Surrogate-model predictions

We ran estimated r2SCAN+rVV10 on cubic CuI (100) on a monoclinic Li3TaO4 (001) substrate and found that its ideal work of separation is 0.5 J m⁻².

When cubic RuSi (110) on a cubic CaF2 (110) substrate is calculated with estimated r2SCAN+rVV10, the ideal work of separation is 0.6 J m⁻².

When CuPd(110) on K-ended KMgF3(001) (cubic perovskite structure) is calculated with estimated r2SCAN+rVV10 (remark: this method failed a lab check: a work of adhesion's change between two substrates), the ideal work of separation is 0.4 J m⁻².

When cubic KCl (100) on a cubic GeTe (110) substrate is calculated with estimated r2SCAN+rVV10, the ideal work of separation is 0.2 J m⁻².

When cubic BaNbO3 (100) on a cubic ZrRu (110) substrate is calculated with estimated r2SCAN+rVV10, the ideal work of separation is 2.3 J m⁻².

We ran estimated r2SCAN+rVV10 on cubic LiTl (110) on a tetragonal CuGaSe2 (101) substrate (remark: this method failed a lab check: work of separation) and found that its ideal work of separation is 1 J m⁻².

We ran estimated r2SCAN+rVV10 on hexagonal InN (11-20) on an orthorhombic KAuO2 (010) substrate and found that its ideal work of separation is 0.5 J m⁻².

When hexagonal CuAlO2 (10-10) on an orthorhombic SiS2 (110) substrate is calculated with estimated r2SCAN+rVV10, the ideal work of separation is 0.3 J m⁻².

When P-3m1 AgScSe2(10-12) on R-3c Ga2O3(01-12) is calculated with estimated r2SCAN+rVV10, the ideal work of separation is 1 J m⁻².

When monoclinic MnPS3 (001) on an orthorhombic FeAs2 (010) substrate is calculated with estimated r2SCAN+rVV10, the ideal work of separation is 0.3 J m⁻².

We ran estimated r2SCAN+rVV10 on tetragonal HfSiS (001) on a tetragonal Ta5Ge3 (110) substrate and found that its ideal work of separation is 2 J m⁻².

We ran estimated r2SCAN+rVV10 on Pm-3m TmAu(100) on Pnma SrNbO3(010) and found that its ideal work of separation is 2.3 J m⁻².

We ran estimated r2SCAN+rVV10 on Pnma Cs2S(100) on Fm-3m MgS(100) and found that its ideal work of separation is 0.3 J m⁻².

We ran estimated r2SCAN+rVV10 on trigonal MgAl2C2 (10-11) on a tetragonal SnO2 (110) substrate and found that its ideal work of separation is 1.7 J m⁻².

When SiO2 (001) (P4_12_12) on a HfO2 (001) (Pbca) substrate is calculated with estimated r2SCAN+rVV10, the ideal work of separation is 3.1 J m⁻².

When trigonal MgBr2 (0001) on an orthorhombic Cu2HgSiSe4 (010) substrate is calculated with estimated r2SCAN+rVV10, the ideal work of separation is 0.2 J m⁻².